Surrogate-model predictions

Task: estimate the surrogate HSE result for a defect pair of a S-on-O substitution and an interstitial vanadium atom in baddeleyite-type HfO2.
Answer: binding energy (S(O)[+2] + vanadium(i)[+3] ⇌ (S(O)-vanadium(i))[+5], energy cost of separating the pair) -0.79 eV